# Predictions of a model fitted to DFT for known or invented materials

compound  space group  theory  modulus of rigidity (G) [GPa]
CsCl-type sodium fluoride  -  ML-DFT (r2SCAN)  31
Mg$_7$Si$_2$WO$_{14}$  Pm, No. 6  ML-r2SCAN+rVV10  68
Zr3RuSb  P63/mmc  ML-DFT (PBEsol)  45
Zr(BH$_4$)$_4$  P-43m, No. 215  ML-r2SCAN+rVV10  5